| compound | functional | remark | interfacial cleavage energy [J m⁻²] |
|---|---|---|---|
| interface between RuAl(110) and YTaO<sub>4</sub>(−111) | ML-r²SCAN+rVV10 | this method failed a lab check | 1.2 |
| interface between Rh(001) and NbC(001) | ML-r²SCAN+rVV10 | this method failed a lab check | 3.9 |
| interface between Ga(010) and NbC(001) | ML-r²SCAN+rVV10 | this method failed a lab check | 1.6 |
| interface between CuZn(110) and Ni<sub>2</sub>Si(210) | ML-r²SCAN+rVV10 | this method failed a lab check | 3.2 |
| AgMg(110) on Ta-ended TaN(0001) (ε-TaN structure) | ML-r²SCAN+rVV10 | this method failed a lab check | 3.5 |
| interface between Rh(001) and ReB<sub>2</sub>(11−20) | ML-r²SCAN+rVV10 | this method failed a lab check | 5.6 |
| interface between Al(001) and LaScO<sub>3</sub>(001) | ML-r²SCAN+rVV10 | this method failed a lab check | 1.4 |
| interface between Sn(100) and Mo<sub>2</sub>C(110) | ML-r²SCAN+rVV10 | this method failed a lab check | 2.8 |